Formula  Space group  Method  Phonon free energy Fph(200 K) [meV per atom]
ScSb3  Pm-3m  ML-r2SCAN  -19
Na2ReCl6  Fm-3m  ML-r2SCAN+rVV10  1
BaMg2V2O8  I-42d  ML-r2SCAN  62
BeGe2P2  No. 141  ML-r2SCAN+rVV10  43
MgGe3Se6O24  No. 146  ML-r2SCAN  70
TmPS4  I41/acd  ML-r2SCAN+rVV10  28
ordered Ga0.875Al0.125Sb  No. 216  ML-r2SCAN+rVV10  0
CaZnOS  P63mc  ML-r2SCAN  31
TlOH  No. 129  ML-r2SCAN+rVV10  90
ordered NiSn0.75Si0.25  No. 1  ML-r2SCAN  11
Zn2SrGeSi  No. 107  ML-r2SCAN  3
Al2FeDy6  No. 189  ML-r2SCAN+rVV10  -13